Machine-learning estimates, not calculations

ZrSiSe(001)/Bi12GeO20(100) interface
functional: ML-predicted r2SCAN+rVV10
remark: this method failed a lab check: work of separation
work of separation per unit area: 0.43 J/m²

HoMg(100)/CaF2(110) interface
functional: ML-predicted r2SCAN+rVV10
remark: this method failed a lab check: work of separation
work of separation per unit area: 1.17 J/m²

Fm-3m VH2(111) on Pnma Co2Si(100)
functional: ML-predicted r2SCAN+rVV10
work of separation per unit area: 3.51 J/m²

P6/mmm YSi2(10-10) on Pm-3m RbCaF3(100)
functional: ML-predicted r2SCAN+rVV10
remark: this method failed a lab check: work of separation
work of separation per unit area: 0.42 J/m²